Properties predicted by machine learning for known or invented materials

We ran ML-r2SCAN on crystalline ZrAlC2 on amorphous HfO2 with 2 O/nm² between them (remark: a learned potential made the glass) and found that its work per unit area to separate the interface without relaxation is 3.6 J/m2.
We ran ML-r2SCAN on BiW on amorphous SiO2 (remark: a learned potential made the glass) and found that its work per unit area to separate the interface without relaxation is 0.1 J/m2.
When Mo3Lu on amorphous SiO2 is calculated with ML-r2SCAN (remark: a learned potential made the glass), the work per unit area to separate the interface without relaxation is 2.4 J/m2.
We ran ML-r2SCAN on Pt3Nb on amorphous SiO2 (remark: a learned potential made the glass) and found that its work per unit area to separate the interface without relaxation is 0.7 J/m2.
When Tc3Y on amorphous Al2O3 is calculated with ML-r2SCAN (remark: a learned potential made the glass), the work per unit area to separate the interface without relaxation is 2.8 J/m2.
We ran ML-r2SCAN on Ti3Bi on amorphous HfO2 (remark: a learned potential made the glass) and found that its work per unit area to separate the interface without relaxation is 2.0 J/m2.
When crystalline Ni3CdN4 on amorphous Al2O3 with 4.5 O/nm² between them is calculated with ML-r2SCAN (remark: a learned potential made the glass), the work per unit area to separate the interface without relaxation is 2.3 J/m2.
When Ir3Ta on amorphous Al2O3, with 2 interfacial O atoms per nm² is calculated with ML-r2SCAN (remark: a learned potential made the glass), the work per unit area to separate the interface without relaxation is 2.4 J/m2.